Approximate values from a learned model for real and hypothetical materials.

Task: estimate the ML-r2SCAN result for Te and Ge on each other's sites in GeTeS [P21/c] (charge: 0).
Answer: close anti-site pair energy 2.50 eV